Estimates, from a fitted model

# ML-estimated enthalpy of formation [eV/at.]
Na4TmO5 -2.1
PN3 0.23
CeSi3 (Pm-3m) -0.53
Tb3GdI9Cl3 -1.8
Ti4Sc3 -0.08
B2Rh (Fd-3m) -0.25
Tl2PbO2 -0.8
TaZnN2 -0.8